Surrogate-model predictions

| Formula | Symmetry | Case | Functional | Remark | +1/0 charge-state transition energy above the VBM [eV] |
|---|---|---|---|---|---|
| BN | F-43m | Ca_B-Cl_N pair | ML-HSE06 | shallow levels aren't counted | 5.45 |